Estimates, from a fitted model

# ML-estimated θ_D [kelvins]; ML-estimated thermal conductivity [W/(cm K)]; ML-estimated Young's modulus [GPa]; ML-estimated shear modulus [GPa]; ML-estimated average volume per atom [Å³]
As2H16C3O8F2 | 310 0.0110 22.0 8.6 9.1
BaCo2S9 | 270 0.0201 49.8 19.5 21
Sr2CuW0.75Te0.25O6 | 370 0.0229 149 57 12.4
B3Ti3Ir5Mo | 400 0.120 368 149 12.5
Zr2In5 (P4/mbm) | 270 0.195 125 49.7 23
Cu0.5Ru0.5 (Fm-3m) | 390 0.467 230 85 12.8
Re1.96Ru0.04C | 460 0.268 498 206 11.5
Hg2Ir3 | 210 0.240 169 64 16.6
BaAs3 | 210 0.0109 53 21.1 28
DyB2Rh2Br | 320 0.132 152 57 15.0
SrAl8Fe4 (I4/mmm, #139) | 490 0.130 169 69 15.6
Al3O4F (C2/c, #15) | 850 0.147 281 111 9.4
VAuPd2 | 270 0.230 173 62 14.8
MnPPt | 250 0.060 136 51 14.7
Nb0.72Zr0.28 | 220 0.168 69 26.0 19.5
Tb6Bi2Rh | 180 0.0244 75 28.4 28
Pr0.4La0.6Ni0.79Bi1.98 | 190 0.086 78 29.7 26
Pb1.9Bi0.1Pd (I4/mcm, #140) | 160 0.140 59 20.6 23
YbAl12Cr3 | 500 0.0333 171 70 15.8
Ti2Se5 | 240 0.0189 58 23.3 21
LaAlPt | 210 0.094 83 29.9 22
LiZn0.23Ga0.77 | 380 0.421 80 33.4 15.1
TiNb4B | 450 0.257 272 105 15.8
CeAs2Ag2 | 220 0.0218 82 30.5 21
LaSi3As3 | 320 0.0308 97 40.0 22
LuHg3 | 140 0.265 58 20.3 22
Co0.79Mn0.21Cr2O4 | 570 0.074 198 77 10.4
In0.9Ga0.1P | 310 0.164 88 34.7 25
Zr5In2.61Ru0.39 | 270 0.0448 132 50 22
LaCu | 170 0.201 39.8 14.5 24
Mn2.66Ni3Rh2B2 | 390 0.122 216 84 11.1
Zr2.64Ni2Sn0.36 | 310 0.102 146 52 17.4